Machine-learning estimates, not calculations

| Compound | Functional | Remark | Work of separation [J/m²] |
|---|---|---|---|
| Im-3m Na(110) covered by P6_3/mmc Ti(10-11) | ML-predicted r²SCAN+rVV10 | - | 1.23 |
| I4_1/a HfGeO4(001) covered by P4_132 Ta3Al2C(100) | ML-predicted r²SCAN+rVV10 | this method failed a lab check: work of separation | 2.38 |
| Fm-3m SrO(100) covered by F-43m NiMnSb(111) | ML-predicted r²SCAN+rVV10 | this method failed a lab check: work of separation | 1.43 |
| P6/mmm LaGa2(0001) covered by Fm-3m DyH2(111) | ML-predicted r²SCAN+rVV10 | - | 1.82 |
| Fm-3m Yb(111) on P63/mmc Ru(0001) | ML-predicted r²SCAN+rVV10 | - | 3.27 |
| Pbcn FeAl3Si2(100) covered by P6_3/mmc Ti3Al(10-10) | ML-predicted r²SCAN+rVV10 | - | 3.45 |
| P6_3/mmc Cr2AlC(0001) covered by Fd-3m Ti2C(111) | ML-predicted r²SCAN+rVV10 | - | 5.48 |
| Cmmm Nb5B6(010) on Ccce AuSn4(010) | ML-predicted r²SCAN+rVV10 | - | 2.96 |